This document contains no calculations or measurements, only machine-learned estimates of what each named method would give. Some random noise has been added.

For the segregation energy (final minus initial energy as the dopant leaves the semiconductor interior for the best interface site) of an extra lithium atom between lattice sites at the interface of Si(001) with an overlayer of amorphous Y0.8Sr0.2O1.4 (remark: an idealized interface; a learned potential made the glass), estimated DFT-r2SCAN yields -0.7 eV.
The estimated DFT-r2SCAN data give the interfacial dopant segregation energy for silver at an interstitial site located at the Ge(001)/amorphous Al0.8Y0.2O1.5 boundary (remark: an idealized interface; a learned potential made the glass) as about -1.66 eV.
As for the Zr3In/Si(001) heterointerface hosting a single oxygen interstitial (remark: an idealized interface), the segregation energy (final minus initial energy as the dopant leaves the semiconductor interior for the best interface site) with estimated DFT-r2SCAN comes out at -0.56 eV.
Property: segregation energy (negative when the best interface site is more stable than a site inside the semiconductor); system: an interstitial niobium atom at the interface between NbGe2 and Si(111) (remark: an idealized interface); estimated DFT-r2SCAN value: -2.3 eV.
In the case of a single vanadium interstitial at the Hf/Si(001) interface (remark: an idealized interface), the best-site segregation energy from estimated DFT-r2SCAN is about -2.04 eV.
Q: What is the estimated DFT-r2SCAN best-site segregation energy (interface minus semiconductor interior) for Ti3Pt5 on Si(110) with substitutional tin at the interface (remark: an idealized interface)? A: about -0.17 eV.
Using estimated DFT-r2SCAN, we find that the best-site segregation energy for the amorphous Sc2O3/Si3Ge(001) heterointerface hosting an extra ruthenium atom between lattice sites (remark: an idealized interface; a learned potential made the glass) is -0.9 eV.
According to estimated DFT-r2SCAN, the energy of segregation (dopant at the optimal interface site minus dopant in the semiconductor) for the Ru_i defect at the Sb/Si(110) interface (remark: an idealized interface) equals about -0.52 eV.
Question: For fluorine at an interstitial site in the interfacial region of Ta3Sn/Si(110) (remark: an idealized interface), what is the best-site segregation energy in estimated DFT-r2SCAN? Answer: -1.0 eV.
The short answer is that the estimated DFT-r2SCAN interface segregation energy (referenced to the dopant inside the semiconductor, negative if the best interface site attracts it) for an interface between MoAl5 (relaxed from COD 1522874) and Ge(111) containing one oxygen atom in an interstitial position (remark: an idealized interface) is -1.97 eV.
Next is interstitial oxygen located at the Ge(111)/PdGe (MnP type) boundary (remark: an idealized interface), where estimated DFT-r2SCAN puts the interfacial segregation energy at -0.5 eV.
